Estimates from a network trained on simulations:

formula  symmetry  theory  imaginary dielectric function ε<sub>2</sub>(633 nm)
Al2CoPd10Pt8Rh  P4/mmm  ML-DFT (r2SCAN)  21
rhombohedral intermetallic Zn<sub>25</sub>InPd<sub>7</sub>  #160  ML-DFT (r2SCAN)  22
La8Au2In  C2/m  ML-DFT (r2SCAN)  23
orthorhombic intermetallic La<sub>2</sub>MgCu<sub>3</sub>Pd<sub>9</sub>  #63  ML-r²SCAN+rVV10  21
orthorhombic TiGeSi  #63  ML-DFT (r2SCAN)  26
tetragonal intermetallic Er<sub>9</sub>CrGa<sub>12</sub>Pd<sub>2</sub>  #136  ML-DFT (r2SCAN)  24
tetragonal intermetallic Sr<sub>2</sub>MgAg<sub>4</sub>Sn<sub>3</sub>  #115  ML-DFT (r2SCAN)  11
NaV14C11Se14  P2/m  ML-r²SCAN+rVV10  12
orthorhombic intermetallic Y<sub>2</sub>PdPtIn<sub>4</sub>  #38  ML-DFT (r2SCAN)  20
Mg2Rh2Bi  P4/mbm  ML-DFT (r2SCAN)  21
Ti4SiP  P4/mcc  ML-DFT (r2SCAN)  23
tetragonal intermetallic Pd<sub>12</sub>Cu<sub>3</sub>Au  #123  ML-DFT (r2SCAN)  17
monoclinic intermetallic CeSc<sub>3</sub>In<sub>2</sub>Ir<sub>4</sub>  #12  ML-DFT (r2SCAN)  19
hexagonal intermetallic NiZn<sub>2</sub>Al<sub>6</sub>  #189  ML-DFT (r2SCAN)  44
orthorhombic strontium zirconium copper phosphide SrZr<sub>2</sub>CuP<sub>2</sub>  #19  ML-DFT (r2SCAN)  13
orthorhombic zirconium zinc germanide ZrZn<sub>2</sub>Ge<sub>2</sub>  #63  ML-DFT (r2SCAN)  33